These calculated values have been blurred a little, so none is exact.

Checked the approximate HSE06 + SOC E_c(AlSb) - E_c(InAs0.9375Sb0.0625) for the InAs0.9375Sb0.0625/AlSb heterojunction, coherently strained to (110)-oriented InAs and got about 1.39 eV.
Approximate dielectric-dependent hybrid + SOC | the PbSnO3/PbZrO3 heterojunction, coherently strained to (001)-oriented NdScO3 (remark: this method failed a lab check: barrier for electrons) | E_c(PbZrO3) - E_c(PbSnO3) | 0.48 eV
In this work, the E_c(Zn0.625Cd0.375Se0.5625Te0.4375) - E_c(CdSe) for CdSe/Zn0.625Cd0.375Se0.5625Te0.4375 on GaSb(001) at the approximate HSE06 + SOC level is about 0.53 eV.
In the case of the GaAs/In0.25Al0.125Ga0.625As0.5P0.5 heterojunction, coherently strained to (001)-oriented GaAs, the E_c(In0.25Al0.125Ga0.625As0.5P0.5) - E_c(GaAs) from approximate HSE06 + SOC is about 0.1 eV.
When the Al0.5Ga0.5N/In0.25Al0.375Ga0.375N heterojunction, coherently strained to (0001)-oriented GaN is treated with approximate HSE06 + SOC, the E_c(In0.25Al0.375Ga0.375N) - E_c(Al0.5Ga0.5N) is about -0.76 eV.
For the E_c(β-Al0.75Ga1.25O3) - E_c(β-Al1.25Ga0.75O3) for the β-Al1.25Ga0.75O3/β-Al0.75Ga1.25O3 heterojunction, coherently strained to (010)-oriented β-Al0.75Ga1.25O3, the approximate dielectric-dependent hybrid + SOC value is -0.6 eV.
Our approximate HSE06 + SOC estimate of the E_c(ZnS0.5625Se0.1875Te0.25) - E_c(Al0.25Ga0.75As0.75P0.25) for Al0.25Ga0.75As0.75P0.25/ZnS0.5625Se0.1875Te0.25 on GaAs(110) (remark: this method failed a lab check: barrier for electrons) is about -0.04 eV.
